At the ML-r2SCAN with HSE06 band edges level, hydrogen at an interstitial site in AlWO4 (C2/m) (in the growth that favours it most) (remark: further charges may be stable) shows a midgap formation energy of 0.53 eV.

According to an ML model of the study of a defect (r2SCAN, against HSE06's band edges, with one trapped carrier's self-interaction removed), antimony substituting for tellurium in BaTe2O6 (Cmcm) (remark: further charges may be stable) has a defect formation energy at mid-gap under the most favorable growth conditions of 0.69 eV.

According to ML-r2SCAN with HSE06 band edges, nitrogen substituting for oxygen in Y3InO6 (R-3) (in the growth that favours it most) (remark: further charges may be stable) has a midgap formation energy of 3.10 eV.

According to ML-r2SCAN+rVV10 with HSE06 band edges, scandium substituting for mercury in MgHgCd2Se4 (I-42m) (in the growth that favours it most) (remark: further charges may be stable) has a midgap formation energy of 0.44 eV.

At the ML model of the study of a defect (r2SCAN+rVV10, against HSE06's band edges) level, hydrogen at an interstitial site in KBaNbSe4 (Pnma) (remark: further charges may be stable) shows a defect formation energy at mid-gap under the most favorable growth conditions of 1.56 eV.

At the ML-r2SCAN with HSE06 band edges level, Tl on Mg's site in Mg2TaN3 (C2/m) (in the growth that favours it most) (remark: further charges may be stable) shows a midgap formation energy of 2.67 eV.

According to an ML model of the study of a defect (r2SCAN+rVV10, against HSE06's band edges), beryllium substituting for germanium in Ge4TeSe3 (Pmn21) (remark: further charges may be stable) has a defect formation energy at mid-gap under the most favorable growth conditions of 0.46 eV.

At the ML model of the study of a defect (r2SCAN, against HSE06's band edges) level, hydrogen at an interstitial site in Sm3Cu3Sb4 (I-43d) (remark: further charges may be stable) shows a defect formation energy at mid-gap under the most favorable growth conditions of 1.47 eV.

According to ML-r2SCAN with HSE06 band edges, aluminum substituting for titanium in Rb2Ti2O5 (P4/nmm) (in the growth that favours it most) (remark: further charges may be stable) has a midgap formation energy of 0.67 eV.

According to ML-r2SCAN with HSE06 band edges, tin substituting for phosphorus in CdP4 (P21/c) (in the growth that favours it most) (remark: further charges may be stable) has a midgap formation energy of 0.62 eV.

At the ML-r2SCAN+rVV10 with HSE06 band edges level, an oxygen monovacancy in Cd2OS (I-42d) (in the growth that favours it most) (remark: further charges may be stable) shows a midgap formation energy of -0.31 eV.

According to ML-r2SCAN with HSE06 band edges, Nb on Zr's site in Ba7Zr(BO3)6 (R-3) (in the growth that favours it most) (remark: further charges may be stable) has a midgap formation energy of 0.35 eV.

According to ML-r2SCAN+rVV10 with HSE06 band edges, hydrogen at an interstitial site in CuGa3Li2Te2 (P-4m2) (in the growth that favours it most) (remark: further charges may be stable) has a midgap formation energy of 1.62 eV.

According to ML-r2SCAN with HSE06 band edges, Sn on Sb's site in ScPdSb (F-43m) (in the growth that favours it most) (remark: further charges may be stable) has a midgap formation energy of -0.42 eV.

According to an ML model of the study of a defect (r2SCAN, against HSE06's band edges), hydrogen at an interstitial site in InGa2AlO6 (C2/c) (remark: further charges may be stable) has a defect formation energy at mid-gap under the most favorable growth conditions of 0.07 eV.

According to ML-r2SCAN with HSE06 band edges, a sulfur monovacancy in MgS (Fm-3m) (in the growth that favours it most) (remark: further charges may be stable) has a midgap formation energy of 0.38 eV.

According to ML-r2SCAN+rVV10 with HSE06 band edges, Sb vacancy in Nd3SbSe3 (R3c) (in the growth that favours it most) (remark: further charges may be stable) has a midgap formation energy of 0.66 eV.

According to ML-r2SCAN with HSE06 band edges, potassium substituting for barium in BaSb2B2O7 (R32) (in the growth that favours it most) (remark: further charges may be stable) has a midgap formation energy of 1.17 eV.

At the ML model of the study of a defect (r2SCAN, against HSE06's band edges) level, terbium substituting for titanium in TiO2 (Pbca) (remark: further charges may be stable) shows a defect formation energy at mid-gap under the most favorable growth conditions of 1.83 eV.

At the ML-r2SCAN with HSE06 band edges level, selenium substituting for phosphorus in RuP2 (Pnnm) (in the growth that favours it most) (remark: further charges may be stable) shows a midgap formation energy of 0.22 eV.

At the ML model of the study of a defect (r2SCAN, against HSE06's band edges) level, copper substituting for tin in Ti3SnO8 (Immm) (remark: further charges may be stable) shows a defect formation energy at mid-gap under the most favorable growth conditions of 0.85 eV.

At the ML model of the study of a defect (r2SCAN, against HSE06's band edges) level, potassium at an interstitial site in AlMo4S8 (P41) (remark: further charges may be stable) shows a defect formation energy at mid-gap under the most favorable growth conditions of 3.15 eV.

According to an ML model of the study of a defect (r2SCAN, against HSE06's band edges), sulfur at an interstitial site in BeCN2 (I-4m2) (remark: further charges may be stable) has a defect formation energy at mid-gap under the most favorable growth conditions of 5.13 eV.

At the ML model of the study of a defect (r2SCAN, against HSE06's band edges) level, rubidium at an interstitial site in HfGeO4 (I41/a) (remark: further charges may be stable) shows a defect formation energy at mid-gap under the most favorable growth conditions of 8.45 eV.